Calculated results with some random noise added

Compound & Case & Functional & Binding energy (positive if they attract) (N_O(-1) + Ti_Hf(-2) → N_O–Ti_Hf(-3)) [eV] \\
\hline
monoclinic hafnium oxide & defect pair of titanium at the hafnium position and nitrogen at the oxygen position (TiHf–NO) & approximate HSE06 & -0.67 \\